Machine-learning estimates, not calculations

formula; functional; remark; result
YSb(100) with a Mo2N(001) overlayer; ML-r2SCAN+rVV10; -; work of separation per unit area 2.89 J/m²
CdCl2(0001) with a Cs2S3(110) overlayer; ML-r2SCAN+rVV10; -; work of separation per unit area 0.19 J/m²
Ni(100) with a K(111) overlayer; ML-r2SCAN+rVV10; -; work of separation per unit area 1.23 J/m²
Ru(0001) with a PrHg(110) overlayer; ML-r2SCAN+rVV10; -; work of separation per unit area 3.3 J/m²
PdHg(111) with a Pd3S(110) overlayer; ML-r2SCAN+rVV10; -; work of separation per unit area 2.71 J/m²
PrHg(110) with a ZrTe3(10-1) overlayer; ML-r2SCAN+rVV10; -; work of separation per unit area 1.71 J/m²
SrMoO4(001) with a ZrIr3(100) overlayer; ML-r2SCAN+rVV10; this method failed a lab check: work of separation; work of separation per unit area 1.71 J/m²
I4/mcm Mo2B(001) on P63/mmc Nb2AlC(0001); ML-r2SCAN+rVV10; -; work of separation per unit area 5.29 J/m²
ThNi2(10-10) with a HfH2(101) overlayer; ML-r2SCAN+rVV10; -; work of separation per unit area 3.14 J/m²
W(110)–MgTiO3(10−14) interface; ML-r2SCAN+rVV10; this method failed a lab check: a work of adhesion's change between two substrates; interface separation energy 1.56 J/m²
Ni3S2(21-31) with a TaB2(10-12) overlayer; ML-r2SCAN+rVV10; -; work of separation per unit area 2.48 J/m²
MgH2(100) with a TlCl(110) overlayer; ML-r2SCAN+rVV10; -; work of separation per unit area 0.32 J/m²